Machine-learning estimates, not calculations

{"compound": "NbGa₃ (112) on top of SnWO₄ (010)", "method": "ML-estimated r2SCAN+rVV10", "remark": "this method failed a lab check: work of separation", "work of separation [J m-2]": 1.05}
{"compound": "TaO₂ (100) on top of Ti₃Al (0001)", "method": "ML-estimated r2SCAN+rVV10", "work of separation [J m-2]": 3.33}
{"compound": "MoSi₂ (101) on top of BaZnOS (110)", "method": "ML-estimated r2SCAN+rVV10", "remark": "this method failed a lab check: work of separation", "work of separation [J m-2]": 2}
{"compound": "ZrTe (10-11) on top of BaH₂ (001)", "method": "ML-estimated r2SCAN+rVV10", "remark": "this method failed a lab check: work of separation", "work of separation [J m-2]": 1.3}
{"compound": "CaO (100) on top of Sr₂Nb₂O₇ (010)", "method": "ML-estimated r2SCAN+rVV10", "work of separation [J m-2]": 0.68}
{"compound": "BaNb₄O₆ (001) on top of MnPt (001)", "method": "ML-estimated r2SCAN+rVV10", "work of separation [J m-2]": 2.62}
{"compound": "NdS (100) on top of InS (010)", "method": "ML-estimated r2SCAN+rVV10", "remark": "this method failed a lab check: work of separation", "work of separation [J m-2]": 1.14}
{"compound": "TbHg (100) on top of IrO₂ (110)", "method": "ML-estimated r2SCAN+rVV10", "work of separation [J m-2]": 5.76}
{"compound": "P63/mmc PtSn(10-10) on Fm-3m CoSi2(111)", "method": "ML-estimated r2SCAN+rVV10", "work of separation [J m-2]": 1.87}
{"compound": "Nb₃Te (111) on top of Sr₃GaN₃ (0001)", "method": "ML-estimated r2SCAN+rVV10", "remark": "this method failed a lab check: work of separation", "work of separation [J m-2]": 3.56}
{"compound": "Li (111) on top of TiAl (110)", "method": "ML-estimated r2SCAN+rVV10", "work of separation [J m-2]": 1.78}
{"compound": "Fddd TiSi2(001) on Fm-3m Co2MnSn(110)", "method": "ML-estimated r2SCAN+rVV10", "work of separation [J m-2]": 3.72}
{"compound": "TiSi₂ (001) (Fddd) on top of PrOI (001)", "method": "ML-estimated r2SCAN+rVV10", "remark": "this method failed a lab check: work of separation", "work of separation [J m-2]": 0.33}
{"compound": "Ca (111) on top of CoSi₂ (110)", "method": "ML-estimated r2SCAN+rVV10", "work of separation [J m-2]": 2.69}
{"compound": "BaAg₅ (10-10) on top of Ca₄P₂O (001)", "method": "ML-estimated r2SCAN+rVV10", "remark": "this method failed a lab check: work of separation", "work of separation [J m-2]": 1.06}
{"compound": "Zr (10-10) on top of ScRh₃ (100)", "method": "ML-estimated r2SCAN+rVV10", "work of separation [J m-2]": 5.65}